Neural-network predictions.

Crystal	Method	Remark	Electron tunneling barrier [eV]
a-Dy0.8Nb0.2O1.7 in contact with InP	ML-r2SCAN with hybrid band edges	a learned potential made the glass; this method failed a lab check; 4f levels left out	2.16